Output of a DFT surrogate for real and hypothetical materials (not simulated directly).

non-crystalline Hf<sub>0.62</sub>Si<sub>0.16</sub>Ge<sub>0.11</sub>Al<sub>0.11</sub>O<sub>1.94</sub>
functional: ML-r²SCAN+rVV10
remark: a learned potential made the glass
density: 7.14 g/cm³

W<sub>4</sub>Mo<sub>5</sub>Se<sub>6</sub>S<sub>36</sub> [P3]
functional: ML-HSE06+D3
estimated band gap: 2.14 eV

CsBa<sub>2</sub>SnS<sub>4</sub>Cl [I4/mcm]
functional: ML-r²SCAN+rVV10
mean electron effective mass: 0.61 electron masses

Ag5CrCl8 [P-3m1]
functional: ML-r²SCAN+U
mean electron effective mass: 8.7 electron masses

film of Sn(100) on Hf-ended SrHfO<sub>3</sub>(101) (orthorhombic perovskite type)
functional: ML-r²SCAN+rVV10 with HSE06 band edges
electron barrier: 2.40 eV

amorphous Ho<sub>0.6</sub>Si<sub>0.4</sub>O<sub>1.7</sub>/GaN gate stack
functional: ML-r²SCAN with hybrid band edges
remark: a learned potential made the glass; this method failed a lab check; 4f levels left out
electron barrier: 2.53 eV

KZr<sub>6</sub>C<sub>4</sub>Se<sub>4</sub> [P2/m]
functional: ML-r²SCAN+rVV10
bulk modulus: 74 GPa

CuSeSO7 [P-1]
functional: ML-DFT-HSE06
estimated band gap: 3.89 eV

Imma BaPbO3(121) on I4mm BaSrTi2O6(110) [perovskite (100)]
functional: ML-r²SCAN+rVV10 with HSE06 band edges
valence offset (film less substrate): 0.19 eV

film of Nb(110) on BeO(10−10) (wurtzite type)
functional: ML-r²SCAN+rVV10
remark: this method failed a lab check
work of separation: 1.08 J/m²

non-crystalline phosphorus titanium strontium oxynitride (Ti/(P+Ti+Sr) = 0.32, Sr/(P+Ti+Sr) = 0.11, N/(N+O) = 0.19)
functional: ML-DFT-r2SCAN
remark: a learned potential made the glass
static dielectric constant: 11.4

Ga<sub>0.8125</sub>In<sub>0.1875</sub>Sb/Al<sub>0.625</sub>Ga<sub>0.375</sub>As<sub>0.75</sub>Sb<sub>0.25</sub> heterojunction (substrate: InAs(001))
functional: ML-HSE06 + SOC
remark: this method failed a lab check
electron barrier from the first layer into the second: 0.06 eV

LiBr(100) [Fm-3m]/ScN(100) [Fm-3m] heterointerface
functional: ML-r²SCAN+rVV10 with HSE06 band edges
valence offset (film less substrate): -2.42 eV

Sb<sub>4</sub>Te<sub>3</sub>Se<sub>3</sub> bilayer
functional: ML-r²SCAN+rVV10
remark: this method failed a lab check
work of separation: 0.310 J/m²

InAgAs [I4<sub>1</sub>md]
functional: ML-DFT-PBEsol
estimated band gap: 0.00 eV

RhF<sub>3</sub>(0001) [R-3c]/Sr<sub>3</sub>BiN(110) [Pm-3m] heterointerface
functional: ML-r²SCAN+rVV10 with HSE06 band edges
valence offset (film less substrate): -2.16 eV